Surrogate-model predictions

At the ML-predicted HSE06 hybrid DFT level, the Fe_Ga-B_Ga associate in β-gallia (C2/m) (remark: shallow levels aren't counted) shows a donor level (+/0) above Ev of 0.8 eV. At the ML-predicted r2SCAN meta-GGA level, C migration by the interstitial mechanism in ZnSe (F-43m) (zinc-blende, charge 0) shows a migration barrier of 0.91 eV. At the surrogate HSE06 hybrid DFT level, the Mg_Hf-Ba_Hf associate in HfO2 (hafnium dioxide) (Pca2_1) (remark: shallow levels aren't counted) shows a transition level (0/2-) below Ec of 4.64 eV. According to estimated HSE06 hybrid DFT, Ga on Al's site next to P on N's site in wurtzite AlN (P63mc) has an Eb (positive if bound) for Ga_Al⁰ + P_N²⁺ ⇌ (Ga_Al–P_N)²⁺ of 0.28 eV. At the ML-HSE06 hybrid DFT level, Al on La's site next to interstitial Co in hexagonal La2O3 (P-3m1) shows an Eb (positive if bound) for Al_La⁰ + Co_i⁺ ⇌ (Al_La–Co_i)⁺ of 0.6 eV. According to surrogate HSE06 hybrid DFT, the Ga_i-Ag_Ga associate in wurtzite gallium(III) nitride has an Eb (positive if bound) for Ag_Ga²⁻ + Ga_i³⁺ ⇌ (Ag_Ga–Ga_i)⁺ of 4.51 eV. According to estimated HSE06 hybrid DFT, the N_i-Ti_Si associate in diamond cubic elemental silicon (Fd-3m) (remark: shallow levels aren't counted) has a donor ionization energy (+/0) of 0.6 eV. At the estimated HSE06 hybrid DFT level, vacancy-assisted diffusion of substitutional K on B sites in zinc-blende boron nitride (F-43m) (-5 charge state) shows a migration barrier of 3.55 eV. At the estimated r2SCAN meta-GGA level, Zr migration by the interstitial mechanism in ZnTe (F-43m) (zinc-blende, charge +1) shows a migration barrier of 1.56 eV. At the ML-predicted HSE06 hybrid DFT level, the Zn_Si-Re_Hf associate in hafnon (hafnium orthosilicate) (remark: shallow levels aren't counted) shows a double donor level (2+/+) above Ev of 0.43 eV. At the estimated HSE06 hybrid DFT level, Cl on Si's site next to S on C's site in 3C-SiC (F-43m) shows an Eb (positive if bound) for Cl_Si⁰ + S_C²⁺ ⇌ (Cl_Si–S_C)²⁺ of 1.26 eV. At the surrogate HSE06 hybrid DFT level, Zn on Si's site next to interstitial Na in α-quartz SiO2 (P3221) shows an Eb (positive if bound) for Zn_Si⁰ + Na_i⁺ ⇌ (Zn_Si–Na_i)⁺ of 0.67 eV.